Sr2O4 [P21/c] by ML-r²SCAN+SOC => spin-splitting energy ΔE (VB) 0.00 meV
BaS<sub>2</sub>Sn [Pmc2<sub>1</sub>, orthorhombic] by ML-r²SCAN+rVV10 and r²SCAN => maximum effective transverse piezoelectric coefficient e<sub>31</sub>,f 0.360 C m⁻²